These calculated values have been blurred a little, so none is exact.

In the approximate r²SCAN description of the Si<sub>0.75</sub>Ge<sub>0.25</sub>/Si(001) heterostructure with an interfacial Ge or Si atom replaced by Te (areal density 1.69 × 10¹⁴ cm⁻²) (remark: the alloy is an ordered stand-in), the partition energy (inside Si0.75Ge0.25 less inside Si) is -0.05 eV.
The metastable transition level above valence band (0/-1) obtained with approximate HSE06 for a Ga-for-Zr substitution adjacent to a La-for-Zr substitution in monoclinic ZrO<sub>2</sub> (remark: the host may rearrange around Ga_Zr–La_Zr(0)) is 1.96 eV.
The approximate r2SCAN+rVV10 with HSE06 band edges data give the electron barrier from the lower sheet into the upper for PbI<sub>2</sub>/HfNBr bilayer as -0.42 eV.
The approximate HSE06 value of the transition level below conduction band (+2/+1) for a Ga-for-Al substitution adjacent to a N-for-O substitution in α-Al<sub>2</sub>O<sub>3</sub> (R-3c, No. 167) is about 6.83 eV.
Checked the approximate r²SCAN migration barrier (along [0 0 1]) for In<sub>i</sub> diffusion in α-quartz GeO<sub>2</sub> (charge state +1) (remark: The lowest form's or the saddle's largest moves, in the smaller cell and then in HSE06, add up to over 0.8 Å, so HSE06's value is less sure) and got 0.56 eV.
The entry for substitutional Fe on the Al or Ga site at the Al<sub>0.25</sub>Ga<sub>0.75</sub>As/GaAs(001) heterointerface (areal density 1.56 × 10¹⁴ cm⁻²) records the approximate r²SCAN segregation energy (from the interior of GaAs) as 0.00 eV.
The approximate r²SCAN value of the energy relative to the main interface site (in place of P, in the second atomic layer of InP) for substitutional Se on the As or P site at the In<sub>0.5</sub>Al<sub>0.5</sub>As/InP(001) heterointerface (areal density 1.43 × 10¹⁴ cm⁻²) is about -0.05 eV.
Q: What is the approximate r²SCAN migration barrier (in all three dimensions) for vacancy-assisted diffusion of substitutional N on As sites in zinc-blende AlAs (charge state -1)? A: 2.43 eV.
Density functional theory with approximate HSE06 puts the migration barrier (in all three dimensions) for Na<sub>i</sub> diffusion in rhombohedral LiTaO<sub>3</sub> (charge state +1) at about 2.44 eV.
Method: approximate HSE06; property: binding energy (positive if they attract) (between neutral defects); structure: a B substitutional adjacent to a Sn substitutional in Ge-I; value: 0.07 eV.
Entry for F in an interfacial interstitial site of the Ge-on-Si(110) heterostructure (areal density 1.59 × 10¹⁴ cm⁻²): approximate r²SCAN segregation energy (from the interior of Si) = 0.00 eV.
Method: approximate r²SCAN; property: free energy of segregation to grain boundaries; structure: Ta dissolved in Au at 700 K; value: 0.13 eV.
The predicted electron barrier from the lower sheet into the upper for BiOI/In2Se3-oct bilayer, using approximate r2SCAN+rVV10 with HSE06 band edges, is about 0.6 eV.
The approximate HSE06 binding energy (positive if they attract) (Fermi level at the valence band's top) for interstitial H next to interstitial H in h-BN (P63/mmc) (remark: H_i–H_i(+2) is lower with its parts further apart) is about -0.9 eV.
The vacancy formation energy obtained with approximate r²SCAN for vacancy-assisted diffusion of substitutional vanadium on Rh sites in fcc Rh is about 1.89 eV.
Modelling As<sub>i</sub> diffusion in β-Si<sub>3</sub>N<sub>4</sub> (charge state -1) with approximate HSE06, one finds that the migration barrier (along [0 0 1]) is 0.7 eV.
Approximate r²SCAN segregation energy (from the interior of Si0.5Ge0.5) for O as an interstitial at the interface of Si0.5Ge0.5 on Si(111) (0.65×10¹⁴ per cm²) (remark: the alloy is an ordered stand-in): 0.1 eV.
